| Crystal | Space group | Functional | Plasma frequency ωp [eV] |
|---|---|---|---|
| Hf₈AlIn₁₀Ga intermetallic | P4/mmm | ML-r²SCAN | 4.25 |
| bismuth hafnium nitride (Bi₂Hf₄N₃) | R3̄m | ML-r²SCAN | 4.44 |
| Pr₃Fe₂ intermetallic | C2/m | ML-r²SCAN | 1.80 |
| Al₉LaPd₂Sr₂Zn₈ | Amm2 | ML-r²SCAN | 3.39 |
| BaYb2Se4 | Pnma | ML-r²SCAN+rVV10 | 0.69 |
| HMo₁₀N₁₁Sb₇Ti₂₁ | P3̄m1 | ML-r²SCAN | 2.48 |
| Ti₄BeZn₁₅Pt₂ intermetallic | P6₃mc | ML-r²SCAN | 2.21 |
| SrTiPd₂Bi₂ intermetallic | R3m | ML-r²SCAN | 1.18 |
| Ca2Fe3Cu2 | C2/m | ML-r²SCAN | 3.22 |
| strontium nickel arsenide (SrNi₃As₂) | C2/m | ML-r²SCAN | 2.89 |
| platinum bismuth antimonide (Pt₇BiSb₂) | I4/mmm | ML-r²SCAN | 4.06 |
| Ge₂In₂La₅Se₆Ta₂ | P1 | ML-r²SCAN+rVV10 | 1.94 |
| Ag3ZnAl2 | Pmmn | ML-r²SCAN | 6.52 |
| Nb₈V₃Mo₂₁W₄ intermetallic | C2/c | ML-r²SCAN | 6.02 |
| Ca2CdPt4Si3 | P-42m | ML-r²SCAN | 4.67 |
| Ba₄PtNi intermetallic | P4/mmm | ML-r²SCAN+rVV10 | 2.28 |
| FeRh₃Ga₂ intermetallic | P4/mmm | ML-r²SCAN | 3.92 |
| CoIrPb intermetallic | Pm | ML-r²SCAN | 3.81 |
| YSc₃Rh intermetallic | Pmmn | ML-r²SCAN | 2.13 |
| ZrPd₆Cu intermetallic | R3 | ML-r²SCAN | 3.64 |
| BaMg₂Cd₄ intermetallic | Pnma | ML-r²SCAN | 3.58 |
| Co₂IrAl₃ intermetallic | Pm3̄m | ML-r²SCAN | 4.12 |
| Al₃GeMg | P2₁/m | ML-r²SCAN | 6.09 |
| hafnium tantalum nickel boride (Hf₂TaNi₅B₂) | P4/mbm | ML-r²SCAN | 3.36 |
| ZrTiRu intermetallic | Imma | ML-r²SCAN | 3.64 |
| Ta₈Al intermetallic | Fmmm | ML-r²SCAN | 4.07 |
| LaRhTa₂ intermetallic | Pmmn | ML-r²SCAN | 3.41 |
| NiSn2Sb3 | Cc | ML-r²SCAN+rVV10 | 2.73 |
| Sc8Cu2Ag | C2/m | ML-r²SCAN | 1.58 |
| bismuth tin telluride (BiSn₅Te₄) | Pmn2₁ | ML-r²SCAN+rVV10 | 3.51 |
| lanthanum chromium germanide (LaCrGe) | I4/mmm | ML-r²SCAN | 1.88 |
| Ni₅Pt₆Sn intermetallic | Immm | ML-r²SCAN | 4.76 |